Estimates, from a fitted model

ML-estimated Debye temperature [K]:
P63/mmc Yb0.08Lu0.92 | 167
Ca15Mn2Hg9GeRh | 195
Ta4.73V0.04Se4 | 249
Sc6HoSe2 | 318
Ti3I0.2Si0.8 | 391
YPrAu | 177
MnSi2W2 | 449
LuSn6Ru6 | 318
Cr3SiC2Re | 513
YV6Te6 | 249
BaSrPt | 132
TmTa2Al | 259
Nb0.74Ru1.26 | 368
SrInAg | 192
Zr4Ni2O | 266
Se0.95S0.05 | 150